# Estimates from a network trained on simulations for real and hypothetical materials (not calculations)

Nb2Ir2GaSb (I-42d), C on Sb's site, in the growth that favours it most | ML-r²SCAN with HSE06 band edges (remark: further charges may be stable) | formation energy with Fermi level in mid gap: 5.7 eV
RaYbF₅(001) slab (C2/c), from the bulk band edges | ML-r²SCAN | ionization energy: 6.2 eV
Th₃B₂C₃ (Cmmm) | ML-r²SCAN | mean linear thermal expansion at 300 K: 6 ppm/K
amorphous Ta53Si37Al10 oxynitride with 40% N | an ML model of a learned potential | density: 5.7 g/cm³
a-AsTeS (atomic ratio As:Te:S = 23:31:46) | ML-r²SCAN+rVV10 (remark: a learned potential made the glass) | Young's modulus: 16 GPa
HfV₆Ge₆ (P6/mmm) | ML-r²SCAN | mean linear thermal expansion at 300 K: 9 ppm/K
KAlSi₃O₈ (R3c) | ML-r²SCAN (remark: without LO-TO splitting) | top optical phonon: 1215 cm-1
Cu₈HfSi₃S₁₂ (P1) | ML-r²SCAN | shear modulus: 33 GPa
a-GeSbSe (atomic ratio Ge:Sb:Se = 21:19:60) | ML-r²SCAN+rVV10 (remark: a learned potential made the glass) | Young's modulus: 19 GPa
a-Si–Ba–Sr–Al–O–N (36.11 at.% Si, 2.05 at.% Ba, 2.05 at.% Sr, 0.82 at.% Al, 21.82 at.% O and 37.15 at.% N) | ML-r²SCAN (remark: a learned potential made the glass) | static dielectric constant: 8
Yb₃Ge₅ on top of GaAs(110) | ML-r²SCAN | interface energy: 0.1 J/m²
Nb₂Co₂InSb (I4̄2d), Hᵢ | ML-HSE06 (remark: further charges may be stable) | transition level above valence band (0/-1): 1.2 eV
RbSrNbHg2F12 (P31m) | ML-r²SCAN | bulk modulus: 44 GPa
Sc2GeSe2 (P4/nmm), (100) surface | ML-r²SCAN+rVV10 | surface energy: 0.8 J/m2
CaPb₂O₄(001) slab (I4₁/a) | ML-r²SCAN | surface energy: 0.6 J/m2
Cs3RbIn8O24 (P-31m) | ML-r²SCAN | bulk modulus: 55 GPa
amorphous La53Al47 oxynitride with 29% N | ML-r²SCAN+rVV10 (remark: a learned potential made the glass) | density: 5.1 g/cm³
tetragonal Ga₂AsP(100) [zincblende (110)]/tetragonal ZnSnAs₂(110) junction, lattice match 4 | ML-r²SCAN+rVV10 with HSE06 band edges | valence offset (film less substrate): -0.2 eV
amorphous La44Nb33Mg16Co7 oxide | ML-r²SCAN (remark: a learned potential made the glass) | static dielectric constant: 22
CaMn₂F₆(010) slab (Cm), from the bulk band edges | ML-HSE06 | ionization energy: 6.9 eV
monoclinic Bi₂Se₃O₁₀(100)/orthorhombic CaPtO₃(110) junction | ML-r²SCAN+rVV10 with HSE06 band edges | valence offset (film less substrate): -1.6 eV
YS on top of O-terminated diamond(100) | ML-r²SCAN with HSE06 band edges (remark: this method failed a lab check) | electron barrier: 4.1 eV
Mn₂Zn₁₁ (I4̄3m), neutral v_Mn, Mn-rich | ML-r²SCAN | defect formation energy: 0.9 eV
Td-WTe₂–1L-PbI₂ interface | ML-r²SCAN+rVV10 | unrelaxed work of separation: 0.2 J/m²
interface of BaTiO₃ with YGaₓLu₁₋ₓO₃ (x = 0.25) grown on PbZr₀.₅Ge₀.₅O₃(001) | an ML model of a dielectric-dependent hybrid + SOC (remark: this method failed a lab check) | electron barrier from the first layer into the second: 2.9 eV
ScAg₈F₂₁ (Fmm2) | ML-r²SCAN | predicted band gap: 0.0 eV
ZnBeSi₂N₄ (I4̄), Na_Zn, in the growth that favours it most | ML-r²SCAN with HSE06 band edges (remark: further charges may be stable) | formation energy with Fermi level in mid gap: 3.0 eV
CRuGe(100) slab (Pnma) | ML-r²SCAN | adsorption energy of NH3 by r2SCAN: -1.0 eV
TiCu on top of AlGaN₂(0001) | ML-r²SCAN with HSE06 band edges (remark: this method failed a lab check) | electron barrier: 1.2 eV
Ba2RuF8 (C2/m) | ML-r²SCAN | hole mass: 33 m_e
SiRu3 (I4/mmm) | ML-r²SCAN | bulk modulus: 299 GPa
a-Si–Sc–Y–O (18.8 at.% Si, 15.6 at.% Sc, 1.8 at.% Y and 63.8 at.% O) | an ML model of a learned potential | density: 3.0 g/cm³